Estimates for ideal, clean interfaces

P21/m Nb2Se3(10-1) on a P-3m1 Rb2PtC2(10-10) substrate; estimated r²SCAN+rVV10 (remark: this method failed a lab check: work of separation); work of separation W_sep 0.4 J m-2
I41/amd Mo2N(101) on a Pnna BiNbO4(010) substrate; estimated r²SCAN+rVV10 (remark: this method failed a lab check: work of separation); work of separation W_sep 2.37 J m-2